Estimated by a model fitted to DFT

ML-estimated HSE06 predicts that a pair made of lithium at an interstitial site and silicon on the hafnium site in ferroelectric orthorhombic hafnium oxide (remark: shallow levels aren't counted) has a transition level above valence band (+1/-1) of 4.83 eV.
ML-r²SCAN predicts that F migration by the vacancy mechanism in Sc2O3 (space group Ia-3) (bixbyite, on O's site, paired with a vacancy of O, charge +1) has a migration barrier of 2.22 eV.
ML-predicted HSE06 gives a pair made of lithium at an interstitial site and silicon on the oxygen site in rutile germanium dioxide (space group P4_2/mnm) a binding energy (positive if they attract) (Fermi level at mid-gap) of 0.17 eV.
ML-predicted HSE06 gives Ca on Al's site next to Fe on Al's site in α-Al2O3 (space group R-3c) (remark: shallow levels aren't counted) a transition level above valence band (-1/-2) of 4.8 eV.
surrogate HSE06 predicts that Ga on Al's site next to interstitial C in wurtzite AlN (space group P63mc) (remark: shallow levels aren't counted) has a transition level above valence band (+2/+1) of 1.74 eV.
surrogate HSE06 predicts that C on Ga's site next to interstitial Cl in wurtzite GaN (space group P63mc) has a binding energy (positive if they attract) (Fermi level at the valence band's top) of 1.12 eV.
ML-HSE06 gives a pair made of indium on the zirconium site and barium on the zirconium site in monoclinic zirconia (space group P2_1/c) a binding energy (positive if they attract) (between neutral defects) of 1.06 eV.
ML-predicted HSE06 predicts that Mg on Ga's site next to interstitial F in β-Ga2O3 (space group C2/m) has a binding energy (positive if they attract) (Mg_Ga(0) + F_i(0) → Mg_Ga–F_i(0)) of 0.95 eV.
ML-HSE06 gives Al on Ge's site next to Cu on Ge's site in diamond-cubic Ge (space group Fd-3m) a binding energy (positive if they attract) (Al_Ge(-1) + Cu_Ge(-1) + h⁺ → Al_Ge–Cu_Ge(-1)) of 0.33 eV.
ML-estimated HSE06 gives the cadmium–vacancy pair in diamond cubic silicon (space group Fd-3m) a binding energy (positive if they attract) (between neutral defects) of 2.9 eV.
ML-predicted HSE06 gives a pair made of nitrogen on the oxygen site and bromine on the oxygen site in alpha-quartz silica a binding energy (positive if they attract) (Fermi level at the valence band's top) of -0.31 eV.
ML-predicted r²SCAN gives diffusion of interstitial carbon in tetragonal tin monoxide (charge state +2) a migration barrier of 1.06 eV.
surrogate r²SCAN gives diffusion of interstitial fluorine in fcc iridium a migration barrier of 1.13 eV.
surrogate HSE06 gives Si on As's site next to interstitial C in zinc-blende GaAs (space group F-43m) a binding energy (positive if they attract) (Si_As(-1) + C_i(0) → Si_As–C_i(-1)) of 0.58 eV.
estimated HSE06 predicts that a pair made of oxygen at an interstitial site and rhenium on the tungsten site in 2H-tungsten disulfide (space group P6_3/mmc) has a binding energy (positive if they attract) (Re_W(+1) + O_i(-2) → Re_W–O_i(-1)) of 1.07 eV.
ML-HSE06 predicts that a pair made of oxygen at an interstitial site and lithium at an interstitial site in 4H-silicon carbide (space group P6_3mc) (remark: shallow levels aren't counted) has a transition level above valence band (+1/-1) of 2.14 eV.
ML-HSE06 gives interstitial Fe next to interstitial O in zinc-blende ZnS (space group F-43m) a binding energy (positive if they attract) (Fe_i(+1) + O_i(-2) → Fe_i–O_i(-1)) of 1.31 eV.
surrogate r²SCAN gives diffusion of interstitial silicon in bulk 2H-tungsten diselenide (charge state 0) a migration barrier of 1.03 eV.
ML-estimated HSE06 gives Na on Si's site next to interstitial Li in zinc-blende SiGe (space group F-43m) (an ordered alloy) a binding energy (positive if they attract) (Fermi level at mid-gap) of 0.97 eV.
ML-HSE06 predicts that Hf on In's site next to Y on In's site in bixbyite In2O3 (space group Ia-3) has a binding energy (positive if they attract) (between neutral defects) of 0.07 eV.
ML-HSE06 gives a pair made of carbon on the silicon site and carbon on the nitrogen site in β-silicon nitride (remark: shallow levels aren't counted) a transition level below conduction band (+2/+1) of 5.32 eV.
ML-predicted HSE06 predicts that a pair made of fluorine at an interstitial site and gallium on a lattice site in diamond (carbon) has a binding energy (positive if they attract) (Ga_C(-1) + F_i(-1) → Ga_C–F_i(-2)) of -1.14 eV.
surrogate HSE06 predicts that a pair made of manganese at an interstitial site and arsenic on the boron site in h-boron nitride has a binding energy (positive if they attract) (As_B(0) + Mn_i(+1) → As_B–Mn_i(+1)) of 1.16 eV.
ML-predicted HSE06 predicts that a pair made of titanium on the hafnium site and phosphorus on the oxygen site in monoclinic ordered Hf0.5Zr0.5O2 (space group Pc) (alloy with ordered site occupancy) has a binding energy (positive if they attract) (P_O(+1) + Ti_Hf(0) → P_O–Ti_Hf(+1)) of 1.01 eV.